Estimates for ideal, clean interfaces

According to surrogate r²SCAN+rVV10, the Mg(101̄1) (P6₃/mmc)/NiS(101̄1) (R3m) interface has a work of separation of 2 J m-2.
According to surrogate r²SCAN+rVV10, the La₂O₂Te(101) (I4/mmm)/LaNbO₄(110) (C2/c) interface has a work of separation of 1.1 J m-2.
According to surrogate r²SCAN+rVV10, the HoRh(100) (Pm3̄m)/Ru(101̄0) (P6₃/mmc) interface has a work of separation of 4.5 J m-2.
At the surrogate r²SCAN+rVV10 level, the Nb₃Te(100) (Pm3̄n)/YB₂(112̄0) (P6/mmm) interface shows a work of separation of 3.3 J m-2.
At the surrogate r²SCAN+rVV10 level, the Ag₂O(110) (Pn3̄m)/LaInO₃(100) (Pnma) interface shows a work of separation of 1.2 J m-2.
According to surrogate r²SCAN+rVV10, the RuAl(110) (Pm3̄m)/Ga(111) (Cmce) interface has a work of separation of 3.4 J m-2.
At the surrogate r²SCAN+rVV10 level, the WS₂(0001) (P6₃/mmc)/BaMg₂Bi₂(0001) (P3̄m1) interface shows a work of separation of 0.4 J m-2.
According to surrogate r²SCAN+rVV10, the ThTe(110) (Pm3̄m)/Li₂Te(111) (Fm3̄m) interface (remark: this method failed a lab check: work of separation) has a work of separation of 0.7 J m-2.